ML-r²SCAN gives a MgCdS2(110) slab (space group #33) a valence band maximum below the vacuum level of 6.54 eV.
ML-r²SCAN predicts that a ZnMnO3(20-1) slab (space group #8) has a valence band maximum below the vacuum level of 6.33 eV.
ML-r2SCAN+rVV10 predicts that an YSc2AgGeP2Se11(0001) slab (space group #163) has a valence band maximum below the vacuum level of 6.16 eV.
ML-r²SCAN predicts that a Rb6InCs8I24(100) slab (space group #5) has a valence band maximum below the vacuum level of 5.36 eV.
ML-r²SCAN gives a TlLaO3(11-20) slab (space group #185) a valence band maximum below the vacuum level of 5.60 eV.
ML-r²SCAN gives a GeSi3C4(001) slab (space group #115) a valence band maximum below the vacuum level of 5.06 eV.
ML-r²SCAN predicts that a SrMg(SiO3)2(0001) slab (space group #148) has a valence band maximum below the vacuum level of 4.15 eV.
ML-r2SCAN+rVV10 predicts that a Sr4Sb2Te(111) slab (space group #55) has a valence band maximum below the vacuum level of 2.99 eV.
ML-r²SCAN predicts that the (111) surface of Be4HfN4 (space group Pmma) has a valence band maximum below the vacuum level of 4.61 eV.
ML-r2SCAN+rVV10 predicts that an In2GaAlAs4(11-20) slab (space group #160) has a valence band maximum below the vacuum level of 5.20 eV.
ML-r²SCAN predicts that the (0001) surface of Ga2V3Se6 (space group P-3m1) has a valence band maximum below the vacuum level of 4.24 eV.
ML-r2SCAN+rVV10 predicts that the (101) surface of Sc2BeTe4 (space group Pnma) has a valence band maximum below the vacuum level of 5.25 eV.
ML-r²SCAN gives a LiMgH3(102) slab (space group #121) a valence band maximum below the vacuum level of 5.58 eV.
ML-r2SCAN+rVV10 gives a NaHfReN4(11-20) slab (space group #173) a valence band maximum below the vacuum level of 5.12 eV.
ML-r2SCAN+rVV10 predicts that the (21-31) surface of AgAsO3 (space group R-3) has a valence band maximum below the vacuum level of 6.44 eV.
ML-r2SCAN+rVV10 predicts that an InGaGeCl8(101) slab (space group #12) has a valence band maximum below the vacuum level of 7.31 eV.